Learned estimates of DFT results for possibly hypothetical materials (not calculations):

Compound & Method & Remark & Mass density [g/cm³] \\
\hline
amorphous In43Zn35Ga22 oxide & ML-r2SCAN+rVV10 & a learned potential made the glass & 6.14 \\
amorphous Co40Nb19Si27B14 & ML-r2SCAN & a learned potential made the glass & 7.20 \\
amorphous Al-Ta-O (cation ratio Al:Ta = 80:20) & ML-r2SCAN+rVV10 & a learned potential made the glass & 4.62 \\
amorphous Si-Al-O (cation ratio Si:Al = 98:2) & ML-r2SCAN+rVV10 & a learned potential made the glass & 2.22 \\